Estimates for ideal, clean interfaces

PrCd(110)/AuZn(111) interface by ML-r2SCAN+rVV10 => ideal work of separation (W$_{sep}$) 2.45 J m⁻²
TiSi$_{2}$(010) [Cmcm]/In(101) interface by ML-r2SCAN+rVV10 => ideal work of separation (W$_{sep}$) 2.01 J m⁻²
I4/mmm Sr4P2O(001) on P21/m V2O5(001) by ML-r2SCAN+rVV10 => ideal work of separation (W$_{sep}$) 1.22 J m⁻²
TiSi-terminated Ti$_{5}$Si$_{3}$(0001) (Mn5Si3 type) with a Sr(001) overlayer by ML-r2SCAN+rVV10 (remark: this method has passed no lab check, and failed one on pairs that react) => separation work 1.74 J m⁻²
CuAu(101) on BaO-ended BaZrO3(001) (cubic perovskite structure) by ML-r2SCAN+rVV10 (remark: this method failed a lab check: a work of adhesion's change between two substrates) => separation work 0.78 J m⁻²
YPt$_{2}$(110)/Zr(0001) interface by ML-r2SCAN+rVV10 => ideal work of separation (W$_{sep}$) 4.15 J m⁻²
RhSi(111)/Li(110) interface by ML-r2SCAN+rVV10 => ideal work of separation (W$_{sep}$) 2.63 J m⁻²
TiRu(100)/BaAg$_{5}$(10-10) interface by ML-r2SCAN+rVV10 => ideal work of separation (W$_{sep}$) 2.6 J m⁻²
CuAu(110)/BaSb$_{2}$O$_{6}$(11-20) interface by ML-r2SCAN+rVV10 (remark: this method failed a lab check: work of separation) => ideal work of separation (W$_{sep}$) 1.21 J m⁻²
I4/mcm Co2B(110) on Immm RbO(011) by ML-r2SCAN+rVV10 (remark: this method failed a lab check: work of separation) => ideal work of separation (W$_{sep}$) 0.53 J m⁻²
NbP(101)/SmRh(110) interface by ML-r2SCAN+rVV10 => ideal work of separation (W$_{sep}$) 3.11 J m⁻²
Co$_{2}$Si(101)/WSi$_{2}$(001) interface by ML-r2SCAN+rVV10 => ideal work of separation (W$_{sep}$) 4.81 J m⁻²
Pm-3m CoAl(110) on Pmmn CuTe(001) by ML-r2SCAN+rVV10 => ideal work of separation (W$_{sep}$) 1.38 J m⁻²
Si$_{3}$N$_{4}$(0001) (β-silicon nitride structure) with a Be(0001) overlayer by ML-r2SCAN+rVV10 (remark: this method failed its lab check) => separation work 1.29 J m⁻²
TaC(110) (rock salt type) with a Pd(001) overlayer by ML-r2SCAN+rVV10 (remark: this method has passed no lab check, and failed one on pairs that react) => separation work 4.37 J m⁻²
P41212 TeO2(100) on Immm K2PtS2(001) by ML-r2SCAN+rVV10 => ideal work of separation (W$_{sep}$) 0.51 J m⁻²